Machine-learning estimates, not calculations

{"formula": "4H-SiC", "case": "substitutional Mg on the Si sublattice paired with a F_i interstitial", "xc": "ML-predicted HSE06", "remark": "shallow levels aren't counted", "transition level above valence band (0/-1) [eV]": 1}